This document contains no calculations or measurements, only machine-learned estimates of what each named method would give. Some random noise has been added.

Turning to Cl at an interstitial site at the interface that Si(100) forms with Eu (remark: an idealized interface), the ML-r²SCAN energy of segregation (dopant at the optimal interface site minus dopant in the semiconductor) amounts to about -6.97 eV.
Result for the Ta(110)/scheelite-structured LiYF4(101) interface with B at 0.83 monolayer coverage (remark: this method failed a lab check: a work of adhesion's change between two substrates), ML-r2SCAN+rVV10 level, interfacial work of separation (both surfaces relaxed, impurity retained by the one that binds it more strongly): 0.8 J m-2.
The table lists the ML-HSE06 Eb (neutral defects, positive = bound) for a vacant oxygen site complexed with a zirconium interstitial defect in cuprite dicopper oxide as 1.2 eV.
Entry for Va$_\text{O}$-Sr$_\text{Y}$ in cubic yttria: ML-HSE06 binding energy (positive if they attract) (between neutral defects) = about 4.6 eV.
Applied to C in an interstitial position neighboring a Fe substitutional on Hf in HfO$_{2}$ (Pca2$_{1}$), ML-HSE06 gives the binding energy (positive if they attract) (between neutral defects) as 3.9 eV.
For reference, the ML-HSE06 association energy (energy released on pairing) for neutral pair from neutral constituents for the Mo–Fe complex (Moᵢ–Fe_{In}) in ZB InP is 2.16 eV.
ML-HSE06 puts the association energy (positive means attraction) for neutral pair from neutral constituents for a pair made of Ge substituting for In and a Sc interstitial defect in InP at 0.2 eV.
Going by ML-r2SCAN+rVV10, the work of separation (relaxed separated slabs minus the joined interface, per unit area, with the impurity on its preferred side) for the Au(001)/rutile-structured IrO2(110) interface with 2.5e14 N atoms per square centimetre (remark: this method has passed no lab check, and failed one on pairs that react) should be about 1.28 J m-2.
